Neural-network predictions for materials that may not exist.

Q: What does ML-DFT-r2SCAN give for the AlN(101̄0)/Pt₃Te₄ interface?
A: The interfacial energy is 2.15 J/m^2.